* iridium(111)/tungsten disilicide (101): ML-r²SCAN+rVV10 (remark: this method failed a lab check) angle of contact 55 degrees